Estimated by a model fitted to DFT

Calculations on I on O's site next to N on O's site in HfZrO4 [Pc] (an ordered alloy) with ML-estimated HSE (remark: shallow levels aren't counted) yield a transition level above valence band (+6/+4) of 0.91 eV.
Calculations on the (Ti_{Si}–Pt_{Si}) defect complex in Si with estimated HSE (remark: shallow levels aren't counted) yield a transition level above valence band (+2/+1) of 0.02 eV.
With estimated HSE, we obtain for the (Ni_{i}–N_{O}) defect complex in monoclinic ZrO2 (remark: shallow levels aren't counted) a transition level above valence band (+1/0) of 2.71 eV.
With ML-predicted HSE, we obtain for the (P_{C}–Na_{C}) defect complex in C [Fd-3m] (remark: shallow levels aren't counted) a transition level above valence band (+1/0) of 0.65 eV.
Calculations on the (O_{Si}–Ge_{Si}) defect complex in 4H-SiC with ML-estimated HSE (remark: shallow levels aren't counted) yield a transition level above valence band (0/-1) of 2.96 eV.
Calculations on a vacancy of O next to interstitial Ni in rutile GeO2 [P42/mnm] with ML-estimated HSE (remark: shallow levels aren't counted) yield a transition level above valence band (+1/0) of 3.2 eV.
Calculations on the (Nb_{Ga}–In_{Ga}) defect complex in GaAs with ML-estimated HSE (remark: shallow levels aren't counted) yield a transition level above valence band (+2/+1) of 0.4 eV.
Calculations on interstitial C next to interstitial F in rutile TiO2 [P42/mnm] with surrogate HSE (remark: shallow levels aren't counted) yield a transition level above valence band (-1/-2) of 3.06 eV.